1. Ag<sub>2</sub>TaNbO<sub>6</sub> (space group #146): ML-HSE06 estimated E<sub>gap</sub> 3.47 eV